W86B5P9 amorphous alloy
functional: ML-r²SCAN
remark: a learned potential made the glass
density: 16.65 g/cm³

orthorhombic O4TaTl3 (space group Imm2)
functional: ML-r²SCAN
shear modulus: 9.1 GPa

SnI2 homobilayer
functional: ML-r2SCAN+rVV10
remark: this method failed a lab check
work of separation: 0.186 J/m²

(010) orthorhombic AlCo2 surface (space group Cmcm)
functional: ML-r²SCAN
surface energy: 2.18 J/m²

4H-SiC covered by a-Ta0.8Si0.2O2.4
functional: ML-r2SCAN with hybrid band edges
remark: a learned potential made the glass; this method failed a lab check
electron barrier: 0.51 eV

film of orthorhombic CrB (111) on rock-salt MgO (100), coincidence cell 2
functional: ML-r2SCAN+rVV10 with HSE06 band edges
remark: this method failed a lab check
electron barrier: 3.72 eV

stack with a mixed oxide of cerium (75%) and strontium (25%) between amorphous SiO2 and amorphous HfO2
functional: ML-r²SCAN
remark: a learned potential made the glass; this method failed a lab check; the HfO2 is largely crystalline
threshold shift: -0.592 V

orthorhombic BaF6Pb2 (space group Pnma)
functional: ML-r2SCAN+U, with PBEsol+U's ε∞
static dielectric constant: 20.9